{"formula": "monolayer MoTe2 on Zr(10-10)", "xc": "ML-r2SCAN+rVV10", "unrelaxed separation energy per unit area [J/m²]": 1.8}
{"formula": "ML PtTe2 contacted by Au(100)", "xc": "ML-r2SCAN+rVV10", "unrelaxed separation energy per unit area [J/m²]": 1.1}
{"formula": "ML WSi2N4 contacted by Sn(101)", "xc": "ML-r2SCAN+rVV10", "unrelaxed separation energy per unit area [J/m²]": 0.3}
{"formula": "monolayer MoSe2 on Pd(111)", "xc": "ML-r2SCAN+rVV10", "unrelaxed separation energy per unit area [J/m²]": 1.3}
{"formula": "ML HfS2 contacted by Bi(0001)", "xc": "ML-r2SCAN+rVV10", "unrelaxed separation energy per unit area [J/m²]": 0.3}
{"formula": "ML ZrS2 contacted by RhTe2", "xc": "ML-r2SCAN+rVV10", "unrelaxed separation energy per unit area [J/m²]": 0.3}
{"formula": "ML h-BN contacted by TaC(100)", "xc": "ML-r2SCAN+rVV10", "unrelaxed separation energy per unit area [J/m²]": 0.4}
{"formula": "ML MoSi2N4 contacted by TiC(100)", "xc": "ML-r2SCAN+rVV10", "unrelaxed separation energy per unit area [J/m²]": 0.4}
{"formula": "ML ZrS3 contacted by Al(111)", "xc": "ML-r2SCAN+rVV10", "unrelaxed separation energy per unit area [J/m²]": 0.4}
{"formula": "ML h-BN contacted by IrTe2", "xc": "ML-r2SCAN+rVV10", "unrelaxed separation energy per unit area [J/m²]": 0.2}
{"formula": "monolayer TiS3 on VSe2", "xc": "ML-r2SCAN+rVV10", "unrelaxed separation energy per unit area [J/m²]": 0.3}
{"formula": "ML MoS2 contacted by NiSi2(110)", "xc": "ML-r2SCAN+rVV10", "unrelaxed separation energy per unit area [J/m²]": 0.4}
{"formula": "monolayer SnS on Mo(110)", "xc": "ML-r2SCAN+rVV10", "unrelaxed separation energy per unit area [J/m²]": 3.9}
{"formula": "monolayer Bi2Te3 on Cd(10-10)", "xc": "ML-r2SCAN+rVV10", "unrelaxed separation energy per unit area [J/m²]": 0.4}
{"formula": "ML Sb2Te3 contacted by Pb(100)", "xc": "ML-r2SCAN+rVV10", "unrelaxed separation energy per unit area [J/m²]": 0.4}
{"formula": "monolayer WSSe (S side down) on Rh(111)", "xc": "ML-r2SCAN+rVV10", "unrelaxed separation energy per unit area [J/m²]": 1.4}
{"formula": "ML GeS contacted by VSe2", "xc": "ML-r2SCAN+rVV10", "unrelaxed separation energy per unit area [J/m²]": 0.3}
{"formula": "ML α-In2Se3 (tetrahedral In down) contacted by Ni(111)", "xc": "ML-r2SCAN+rVV10", "unrelaxed separation energy per unit area [J/m²]": 1.3}
{"formula": "monolayer PdS2 on Sc(0001)", "xc": "ML-r2SCAN+rVV10", "unrelaxed separation energy per unit area [J/m²]": 6.8}
{"formula": "ML MoSe2 contacted by IrO2(110)", "xc": "ML-r2SCAN+rVV10", "unrelaxed separation energy per unit area [J/m²]": 0.5}
{"formula": "ML SnS contacted by IrO2(110)", "xc": "ML-r2SCAN+rVV10", "unrelaxed separation energy per unit area [J/m²]": 2.6}
{"formula": "ML SnSe contacted by Sn(101)", "xc": "ML-r2SCAN+rVV10", "unrelaxed separation energy per unit area [J/m²]": 0.5}
{"formula": "monolayer BiOI on Td-WTe2", "xc": "ML-r2SCAN+rVV10", "unrelaxed separation energy per unit area [J/m²]": 0.2}
{"formula": "ML MoS2 contacted by Zn(0001)", "xc": "ML-r2SCAN+rVV10", "unrelaxed separation energy per unit area [J/m²]": 0.5}
{"formula": "ML ZrNCl contacted by Rh(111)", "xc": "ML-r2SCAN+rVV10", "unrelaxed separation energy per unit area [J/m²]": 0.5}
{"formula": "ML GeS contacted by NiTe2", "xc": "ML-r2SCAN+rVV10", "unrelaxed separation energy per unit area [J/m²]": 0.4}
{"formula": "ML SnS contacted by VSe2", "xc": "ML-r2SCAN+rVV10", "unrelaxed separation energy per unit area [J/m²]": 0.4}
{"formula": "ML ZrSe2 contacted by Hf(10-10)", "xc": "ML-r2SCAN+rVV10", "unrelaxed separation energy per unit area [J/m²]": 2.4}
{"formula": "ML BiOI contacted by TiSe2", "xc": "ML-r2SCAN+rVV10", "unrelaxed separation energy per unit area [J/m²]": 0.2}
{"formula": "ML Bi2Se3 contacted by TaN(100)", "xc": "ML-r2SCAN+rVV10", "unrelaxed separation energy per unit area [J/m²]": 2.7}
{"formula": "monolayer SnSe2 on TiN(100)", "xc": "ML-r2SCAN+rVV10", "unrelaxed separation energy per unit area [J/m²]": 1.2}
{"formula": "monolayer GaS on ZrN(100)", "xc": "ML-r2SCAN+rVV10", "unrelaxed separation energy per unit area [J/m²]": 1.5}